# Output of a DFT surrogate (not calculations)

With ML-HSE06, we obtain for Bi3CdGe3As5O24 in P3 a predicted band gap of 3.86 eV.